NpScTe$_2$ (P$\bar{3}$m1, trigonal) by ML-r2SCAN+rVV10 -> compression modulus 62 GPa
Mg$_{11}$In$_9$As$_4$ (Cmmm, orthorhombic) by ML-r2SCAN -> plasma energy ħω_p 4.22 eV
amorphous As74Al26 oxide by ML-r2SCAN (remark: a learned potential made the glass) -> formation energy -2.18 eV atom⁻¹
NiV$_3$O$_6$ (P2$_1$/m, monoclinic), at 300 K by ML-r2SCAN+U -> isotopically pure lattice thermal conductivity 7.6 W/m-K
crystalline AgNi/a-HfSiO$_4$ stack by ML-r2SCAN (remark: a learned potential made the glass; this method failed a lab check) -> eWF 4.57 eV
2L-LuAsS$_4$ by ML-r2SCAN+rVV10 (remark: this method failed a lab check) -> work of separation W$_{sep}$ 0.239 J/m²
KCu2NbSe4 (Ama2), Ho-for-Cu substitution by ML-r2SCAN+rVV10 with HSE06 band edges (remark: further charges may be stable; 4f levels left out) -> (0/-) level relative to the valence band maximum 2.00 eV
film of Re(10$\bar{1}$0) on MgTe(10$\bar{1}$0) by ML-r2SCAN+rVV10 (remark: this method failed a lab check) -> W$_{sep}$ 1.67 J/m²